crystal, case, method, remark, result
junction between In0.1875Al0.0625Ga0.75N and AlN (substrate: Al0.625Ga0.375N(0001)), -, ML-HSE06 + SOC, this method failed a lab check, valence band offset (first layer relative to the second layer) 0.93 eV
monoclinic palladium diselenide, "Pd–Se antisite pair, charge: 0", ML-r2SCAN, -, site-exchange energy for two neighboring atoms 2.13 eV
film of Ti5Al2C3(0001) on CaS(100), -, ML-r²SCAN+rVV10, this method failed a lab check, ideal work of separation 1.35 J/m^2
AlGaSb2(001) with a Ni overlayer, -, ML-r2SCAN, -, specific interface energy γi 0.44 J/m^2